## a-Sn0.67W0.33Ox
ML-DFT (r2SCAN) results
remark: a learned potential made the glass
εs: 13.4

## a-Se0.5As0.37S0.09Ge0.04
ML-r²SCAN+D3 results
remark: a learned potential made the glass
formation energy: -0.04 eV/atom